Ca3In2Se6 (R3, No. 146) / ML-r²SCAN+rVV10 and r²SCAN / maximum energy harvesting figure of merit 2.5 GPa